Estimates from a network trained on simulations (not calculations).

Compound	Space group	Case	Theory	Remark	Result
HfFeRuSn(210) surface	F-43m	-	ML-r²SCAN	-	VBM depth below vacuum 4.0 eV
Ba2Sb2O5	P21/c	-	ML-r²SCAN	-	effective hole mass 1.6 m_0
tungsten trioxide (001) (P4/nmm) on strontium bismuth tantalate (100) (Cmc2₁)	-	-	ML-r2SCAN+rVV10 with HSE06 band edges	-	valence-band edge of WO₃ above that of SrBi₂Ta₂O₉ -0.4 eV
Sb on ZnO(10-10)	-	-	ML-r²SCAN	-	interfacial energy 1.0 J/m2
Hf₅Si₃ on diamond(111)	-	-	ML-r²SCAN	-	interfacial energy 3.2 J/m2
LaTaO4	P3	-	ML-r²SCAN	-	ε_elec from r2SCAN 4.6
ZnS	F-43m	point defect Li_Zn	ML-r2SCAN with HSE06 band edges	further charges may be stable	(−1/0) CTL above the VBM 0.3 eV
a-Se₀.₇₈Ag₀.₁₅In₀.₀₇	-	-	ML-r2SCAN+rVV10	a learned potential made the glass	volumetric mass density 5.3 g/cc
nickel monoaluminide (110) in contact with W-terminated ditungsten boride (001) (CuAl2 structure)	-	-	ML-r2SCAN+rVV10	this method failed a lab check	work of separation (WoS) 4.4 J/m2
Pt₂Te₃ on silicon(111)	-	-	ML-r²SCAN	-	interfacial energy -0.1 J/m2
CoOs in contact with a-Al₂O₃, interfacial oxygen 2 nm⁻²	-	-	ML-r²SCAN	a learned potential made the glass	W_sep (unrelaxed) 1.7 J/m2
amorphous Ni₀.₄₇Hf₀.₂₇P₀.₂₆ alloy	-	-	ML-r²SCAN	a learned potential made the glass	formation energy -0.8 eV atom⁻¹
Ba2RhCuAs2	P-6m2	-	ML-r²SCAN	-	shear modulus 30 GPa
molybdenum disulfide (0001) (P6₃/mmc) with a Ta₃B₂(100) (P4/mbm) overlayer	-	-	ML-r2SCAN+rVV10	this method failed a lab check	work of interfacial separation 1.8 J/m2
Nb₃Ni₇As₂O₁₆	P2₁/m	-	ML-r²SCAN	-	shear modulus 54 GPa
In3Ir on amorphous SiO2	-	-	ML-r²SCAN	a learned potential made the glass	W_sep (unrelaxed) 0.1 J/m2
AlTi₄N₃(0001) (P6₃/mmc)/gallium nitride (10-10) (P6₃mc) interface, lattice match 2	-	-	ML-r2SCAN+rVV10 with HSE06 band edges	this method failed a lab check	electron barrier height 0.8 eV
MnMo in contact with a-ZrO₂	-	-	ML-r²SCAN	a learned potential made the glass; this method failed a lab check	effective work function (EWF) 4.1 eV
Zr₃Co in contact with a-ZrO₂, interfacial oxygen 2 nm⁻²	-	-	ML-r²SCAN	a learned potential made the glass; this method failed a lab check	effective work function (EWF) 3.6 eV
ScRe₂ on silicon(100), with interfacial Sr	-	-	ML-r2SCAN with HSE06 band edges	this method failed a lab check	electron barrier height 0.2 eV
LaSbCo₂	R3	-	ML-r²SCAN	-	bulk modulus 81 GPa
ordered Mg₀.₅Hg₀.₅Se	P-4m2	point defect In_Hg	ML-r2SCAN+rVV10 with HSE06 band edges	further charges may be stable	(0/+1) CTL above the VBM 1.5 eV
C₁₁H₁₂ClN	P2₁	-	ML-HSE06	-	predicted E_gap 4.4 eV
C₁₆H₆O₁₀Sb₂	I4₁22	-	ML-r2SCAN+rVV10	-	electron effective mass 3 m_0